Estimates, from a fitted model

Columns: ML-estimated coefficient of linear thermal expansion [10⁻⁶/K]; ML-estimated incompressibility [GPa]
AgAl2La is 14.6 72
TlH is 32.8 19.0
Cu₃(VS₄)₂ is 14.4 32.2
TaSiPtRh₂ is 8.7 253
CaSe₀.₅S₀.₅ is 14.1 56
Se₆Br₂O₁₁ is 27.1 23.5
Sr₂ZnP₂ is 13.5 52
NbC₀.₉₁₁₄N₀.₀₁₈₆ is 7.4 296